# Surrogate-model predictions (not calculations)

Crystal  Space group  Case  Method  Electron affinity [eV]
ZnZr4(PO4)6 (01-12)  R-3  from the bulk band edges  ML-DFT-r2SCAN  3.48
potassium hexabromotellurate (K2TeBr6)  P21/c  (011) slab, from the bulk band edges  ML-DFT-HSE06  3.84
RaPtH6 (0001)  R-3m  from the bulk band edges  ML-DFT-HSE06  1.47
InAlN2  I-42d  (110) surface, from the bulk band edges  ML-DFT-r2SCAN  3.96